Estimates for ideal, clean interfaces

estimated r2SCAN+rVV10 run on Pd(111) on B-ended TaB2(0001) (aluminium diboride structure) (remark: this method has passed no lab check, and failed one on pairs that react) finished: ideal work of separation (W_sep) = 3.92 J m-2
estimated r2SCAN+rVV10 run on LaTe(100)/SrTl(100) finished: separation work = 0.99 J m-2
estimated r2SCAN+rVV10 run on LiRhO2(10-14)/Lu2Si2O7(010) finished: separation work = 1.39 J m-2
estimated r2SCAN+rVV10 run on Pm-3m YbHg(110) on P-31c Ti6O(0001) finished: separation work = 2.86 J m-2
estimated r2SCAN+rVV10 run on monoclinic MoO2(010)/LaSb(100) finished: separation work = 1.24 J m-2
estimated r2SCAN+rVV10 run on Ca(111) on N-ended TaN(11−21) (ε-TaN structure) (remark: this method has passed no lab check, and failed one on pairs that react) finished: ideal work of separation (W_sep) = 2.64 J m-2
estimated r2SCAN+rVV10 run on Ru(0001) on CaTiO3(001) (orthorhombic perovskite structure) (remark: this method failed a lab check: a work of adhesion's change between two substrates) finished: ideal work of separation (W_sep) = 1.31 J m-2
estimated r2SCAN+rVV10 run on cubic TaN(100)/PdHg(101) finished: separation work = 2.06 J m-2
estimated r2SCAN+rVV10 run on RbDyS2(10-14)/Ag2GeO3(011) finished: separation work = 1.24 J m-2
estimated r2SCAN+rVV10 run on VB(111)/AlInN2(110) [wurtzite (10-10)] (remark: this method failed a lab check: work of separation) finished: separation work = 2.64 J m-2
estimated r2SCAN+rVV10 run on Cmcm Pd3Te2(010) on I4/mmm La2BiO2(103) finished: separation work = 1.28 J m-2
estimated r2SCAN+rVV10 run on Ni2Si(100)/TaSe3(001) finished: separation work = 1.65 J m-2